# Properties predicted by machine learning for possibly hypothetical materials (not first-principles results)

Compound & Symmetry & System & Functional & VBM depth below vacuum [eV] \\
\hline
C6H12BNO6 & C2221 & (112) surface plane, from the bulk band edges & ML-r2SCAN & 6.74 \\
Na2In2TeS6 & C2/m & (40-1) surface plane, from the bulk band edges & ML-r2SCAN+rVV10 & 5.58 \\
SnB2O3F2 & P31m & (10-10) surface, from the bulk band edges & ML-r2SCAN & 6.66 \\
Mg3ZnO4 & R-3m & (01-18) surface plane, from the bulk band edges & ML-HSE06 & 5.95 \\
Zn8CrMoO14 & R3 & (11-20) surface plane, from the bulk band edges & ML-r2SCAN & 6.56 \\
Si & Cmcm & (001) surface plane, from the bulk band edges & ML-HSE06 & 5.00 \\
Sr3AlP3 & Cmce & (001) surface plane, from the bulk band edges & ML-r2SCAN+rVV10 & 3.47 \\
BaVN2 & Cmce & (010) surface plane, from the bulk band edges & ML-HSE06 & 2.00 \\
Ca2ZnSTe & P21/m & (010) surface plane, from the bulk band edges & ML-HSE06 & 3.78 \\
Hg2MoO4 & P21/c & (210) surface plane, from the bulk band edges & ML-r2SCAN & 6.95 \\
GdF3 & P-3c1 & (0001) surface plane, from the bulk band edges & ML-r2SCAN & 9.29 \\
Sr2CaO3 & P-3m1 & (10-12) surface plane, from the bulk band edges & ML-HSE06 & 4.69 \\